Surrogate-model predictions

{"compound": "Si-I", "system": "v_Si–C_i complex", "method": "estimated HSE06", "binding energy of the complex (v_Si[0] + C_i[+] → (v_Si-C_i)[+], positive = bound) [eV]": 3.17}
{"compound": "HfO4Zr", "space_group": "#7", "system": "Sr_Hf–v_Zr complex, an ordered alloy", "method": "ML-predicted HSE06", "binding energy of the complex (Sr_Hf[2−] + v_Zr[2−] → (Sr_Hf-v_Zr)[4−], positive = bound) [eV]": 0.48}